compound  symmetry  case  functional  remark  result
LiCu2USe4  P2/m  -  ML-r2SCAN  -  energy of formation -0.9 eV/atom
Si3N4  P63/m  at 300 K  ML-r2SCAN  -  isotopically pure lattice thermal conductivity 194 W/(m K)
MgGa2GeN4  I-42m  Ga on the Mg site (Ga_Mg), in the growth that favours it most  ML-r²SCAN with HSE06 band edges  further charges may be stable  formation energy with Fermi level in mid gap -0.3 eV
P21/c Co2Al9(001) on F-43m ZnTe(110)  -  -  ML-r²SCAN+rVV10 with HSE06 band edges  this method failed a lab check  electron barrier 1.2 eV
YB2 contact to InP(100)  -  -  ML-r2SCAN  -  interface energy 0.0 J/m²
Mg7Ge2NbN9  P21/m  neutral Ge vacancy, Ge-rich  ML-r2SCAN  -  defect formation energy 5.0 eV
Pnma PdGe(101) on P63/mmc AuSn(10-10)  -  -  ML-r²SCAN+rVV10  this method failed a lab check  work of separation 1.8 J/m²
non-crystalline (La2O3)0.56(Ta2O5)0.44  -  -  ML-r²SCAN with HSE06's shift  a learned potential made the glass; this method failed a lab check  predicted Tauc gap 5.1 eV
Ga(010) in contact with MoB(112) (α-MoB structure)  -  -  ML-r²SCAN+rVV10  this method failed a lab check  work of separation 2.7 J/m²
Sb2In4S9  P21/m  neutral S vacancy, S-rich  ML-HSE06+D3  -  defect formation energy 1.8 eV
Ga0.625In0.375As–CdSe0.25S0.75 heterointerface on ZnSe0.3125Te0.6875(110)  -  -  ML-HSE06 + spin-orbit coupling  this method failed a lab check  hole barrier from the first layer into the second 1.3 eV
Cr3Si on GaSb(110)  -  -  ML-r2SCAN  -  interface energy 2.0 J/m²
Ti2Co2Ni2LiAl  P-4m2  -  ML-r2SCAN  -  predicted band gap 0.0 eV
PtGa2 contact to GaN(000-1)  -  -  ML-r2SCAN  -  interface energy 1.5 J/m²
La8ZnAgGeSb4  R3m  -  ML-r2SCAN  -  predicted band gap 0.0 eV
non-crystalline Si0.82Y0.18O1.251N0.439  -  -  ML-HSE06  a learned potential made the glass  predicted gap with tail states 4.7 eV